Machine-learning estimates, not calculations

According to ML-HSE, a Sr-for-C substitution adjacent to a Pd-for-C substitution in 4H-SiC in P6_3mc has a pair binding energy (neutral defects, positive means attraction) of 1.7 eV. According to ML-HSE, a Fe-for-Hf substitution adjacent to an Al-for-Hf substitution in m-HfO2 has a pair binding energy (Al(Hf)^{0} + Fe(Hf)^{0} ⇌ (Al(Hf)–Fe(Hf))^{0}, positive means attraction) of 0.67 eV.